Neural-network predictions for possibly hypothetical materials (not simulated directly):

Calculations on a Mg atom occupying an Al lattice site in aluminum fluoride (AlF3) (R-3c, rhombohedral) with ML-HSE06 hybrid DFT (remark: further charges may be stable) yield a transition level above valence band (0/-1) of 1.67 eV.
Calculations on a P self-interstitial in ordered Li4Mg0.5Cd0.5P2 (P1, triclinic) with ML-HSE06 hybrid DFT (remark: further charges may be stable) yield a transition level above valence band (0/-1) of 1.05 eV.